However they are worded, all statements below give machine-learned estimates of the named method's results, not calculations or measurements. Some random noise has been added.

For one O atom adsorbed on the sheet paired with an extra Ta atom on the monolayer at nearest-neighbour distance in monolayer MoS2, the binding energy (energy released when two neutral defects form a neutral pair) at the ML-HSE06 level of theory is 2.6 eV.
In the case of Ge containing the S_i defect attached to a vacant site bordered by three Al in substitutional positions, the interstitial binding energy (relative to the existing neutral cluster and a distant neutral interstitial, positive if bound) from ML-HSE06 is about 5.7 eV.
Estimated interstitial binding energy (relative to the existing neutral cluster and a distant neutral interstitial, positive if bound) for the O_i defect trapped by a vacancy whose nearest neighbours include three In in silicon (ML-HSE06): 1.8 eV.
Question: For substitutional In at an interface site in the V2H (relaxed from COD 2300580)/Si(001) stack (remark: an idealized interface), what is the segregation energy (best interface site versus semiconductor bulk, negative values favour pile-up) in ML-r2SCAN? Answer: -1.6 eV.
In the case of a vacancy decorated with three Bi on adjacent substitutional sites in germanium after capturing the Al interstitial, the interstitial detachment energy (cost of moving the added interstitial far from the cluster, all species neutral) from ML-HSE06 is about 2.44 eV.
If you need the work of separation (relaxed, with the impurity staying on whichever surface gives the lower energy) for OsB2(210) (ruthenium diboride structure) coated with Ir(111), with 0.42 ML of N at the boundary (remark: not checked against measurements), ML-r2SCAN gives 2.09 J/m2.
With the ML-r2SCAN functional, the segregation energy (energy change on moving the dopant from inside the semiconductor to its most stable interface site) for a substitutional Ga atom placed at the BaGe-on-Si(111) interface (remark: an idealized interface) works out to -0.8 eV.
Checked the ML-HSE06 binding energy of the added interstitial for germanium containing an interstitial Zr atom attached to a complex of one vacancy and three B on adjoining lattice sites (remark: all defects neutral) and got 5.0 eV.
The ML-HSE06 number for the defect binding energy (pair and separate parts all uncharged, positive means bound) of a defect pair in SiC (P63mc) with a single Zr interstitial next to one Cl atom in place of a host C atom is 1.38 eV.
At the ML-HSE06 level, the pairing energy (isolated neutral defects minus neutral pair, positive if bound) for one Hf atom adsorbed on the sheet as a nearest neighbour of the P-on-Mo substitution in monolayer MoSe2 is 3.8 eV.
For a system consisting of the Cu_i defect placed at the LaSi-on-Ge(110) interface (remark: an idealized interface), the ML-r2SCAN best-site segregation energy is about -1.86 eV.
Within ML-HSE06, the pairwise binding energy for Mg at a site normally held by Ga adjacent to Au at a site normally held by Ga in GaP (remark: all defects neutral) comes to 0.38 eV.
The entry for the Sb_Si substitutional defect at the junction of Sc3Si5 and Si(001) (remark: an idealized interface) records the ML-r2SCAN segregation energy per atom (most stable interface position minus a position inside the semiconductor) as about -0.7 eV.
Note on the Pd(001)/baddeleyite-type ZrO2(-111) stack with Cl at 0.58 monolayer coverage between the layers (remark: this method failed a lab check: a work of adhesion's change between two substrates): interfacial work of separation (both surfaces relaxed, impurity retained by the one that binds it more strongly) with ML-r2SCAN+rVV10 is 0.5 J/m2.
The ML-HSE06 result for the complex binding energy (sum of the two neutral formation energies minus that of the neutral pair) of Fe occupying one In site and interstitial Sc side by side in In0.5Ga0.5As, with In and Ga in alternate (001) planes (the real alloy is mostly random) is 1.3 eV.
